Approximate values from a learned model for possibly hypothetical materials (not first-principles results).

## PdNd2BaO5 [P4/mbm]
ML-r²SCAN results
remark: 4f levels left out
predicted E_gap: 2.77 eV

## Al2MgSi3O10 [P-1]
ML-r²SCAN results
predicted E_gap: 5.98 eV

## Ca2SeO3F2 [Pnma]
ML-r²SCAN results
predicted E_gap: 5.40 eV

## Cu2Sb3Se [P-3m1]
ML-r2SCAN+rVV10 results
predicted E_gap: 0.00 eV

## Ca4Cd3Pb [Im-3m]
ML-r2SCAN+rVV10 results
predicted E_gap: 0.00 eV

## Sn4SrSb [Immm]
ML-r²SCAN results
predicted E_gap: 0.00 eV

## ZnAu3Sr [I4mm]
ML-r²SCAN results
predicted E_gap: 0.00 eV

## Al4Ga2ZnLa [P4/mmm]
ML-r²SCAN results
predicted E_gap: 0.00 eV

## Sc2Tl3Br8 [P1]
ML-r2SCAN+U+rVV10 results
predicted E_gap: 1.18 eV

## ordered Ga0.5Sc0.5N [Pmc21]
ML-r²SCAN results
predicted E_gap: 2.90 eV

## Co2RaAs2 [I4/mmm]
ML-r2SCAN+rVV10 results
predicted E_gap: 0.00 eV

## Be6Si5O16 [I-43m]
ML-r²SCAN results
predicted E_gap: 6.69 eV

## Zr8Si [I4/mmm]
ML-r²SCAN results
predicted E_gap: 0.00 eV

## Au3TiSc8 [R-3]
ML-r²SCAN results
predicted E_gap: 0.00 eV

## La4GePTe2 [P2/m]
ML-r2SCAN+rVV10 results
predicted E_gap: 0.00 eV

## Sr3Pd4Ga4 [I-43m]
ML-r²SCAN results
predicted E_gap: 0.00 eV